Working with hexagonal Ho₀.₉₈Lu₀.₀₂RhSn (P-62m)? Remember its ML-estimated volume per atom is 21.0 Å³.
Working with CaI₆LaRb? Remember its ML-estimated atomic volume is 45.7 Å³/atom.